These calculated values have been blurred a little, so none is exact.

In the case of As diffusing interstitially in aluminum nitride (-1 charge state), the ΔE_m for 3D migration from approximate r²SCAN is about 1.52 eV.
In this work, the migration energy (E_m) parallel to [1 0 0] for P diffusing interstitially in ordered ferroelectric HZO (+5 charge state) (remark: r2SCAN's barrier changed by -0.33 eV from the smaller supercell to the larger, so it may not be converged in the cell's size) at the approximate r²SCAN level is about 1.0 eV.
The short answer is that the approximate r²SCAN ΔE_m for 3D migration for Au migration by the interstitial mechanism in ZnS (F-43m, zinc-blende, charge +1) is about 0.8 eV.
For Co diffusing interstitially in bulk 2H-molybdenum disulfide (+1 charge state, unpaired electrons: 2), the energy barrier for migration within the (0 0 1) plane expected from approximate HSE is 0.09 eV.
For Si diffusing interstitially in gallium arsenide (neutral), the ΔE_m for 3D migration expected from approximate r²SCAN is about 1.30 eV.
In the approximate r²SCAN description of Li diffusing interstitially in rutile germanium dioxide (+1 charge state), the migration energy (E_m) parallel to [0 0 1] is 0.0 eV.
Turning to In migration by the interstitial mechanism in La2O3 (P-3m1, hexagonal, charge +1), the approximate HSE energy barrier for migration within the (0 0 1) plane amounts to 1.00 eV.
In this work, the ΔE_m for 3D migration for Pd diffusing interstitially in zinc blende boron nitride (+2 charge state, unpaired electrons: 2) (remark: If the spin changes on the way, to 0 unpaired electrons, the barrier in r2SCAN could be as low as 2.29 eV; In HSE06 the form with 0 unpaired electrons is 0.10 eV lower, and its own barrier is 2.36 eV) at the approximate HSE level is about 2.2 eV.
In this work, the ΔE_m for 3D migration for B diffusing interstitially in gallium phosphide (-1 charge state) at the approximate r²SCAN level is about 1.50 eV.
If approximate r²SCAN is used for Sn diffusing interstitially in germanium (neutral) (remark: The lowest form's or the saddle's largest moves, in the smaller cell and then in HSE06, add up to over 0.8 Å, so HSE06's value is less sure), the resulting ΔE_m for 3D migration is 0.83 eV.
As for vacancy-assisted diffusion of substitutional Ti on Au sites in gold, the ΔE_m for 3D migration with approximate r²SCAN comes out at 1.3 eV.
The table lists the approximate r²SCAN energy barrier for migration within the (0 0 1) plane for Fe diffusing interstitially in bulk 2H-tungsten disulfide (+1 charge state, unpaired electrons: 3) as about 1.06 eV.
Question: For B diffusing interstitially in bulk 2H-tungsten disulfide (-1 charge state), what is the energy barrier for migration within the (0 0 1) plane in approximate HSE? Answer: about 1.7 eV.
The approximate HSE number for the ΔE_m for 3D migration of He diffusing interstitially in silicon (neutral) is 1.0 eV.
For the ΔE_m for 3D migration of Ru diffusing interstitially in zinc blende boron nitride (+2 charge state), approximate r²SCAN yields about 3.55 eV.
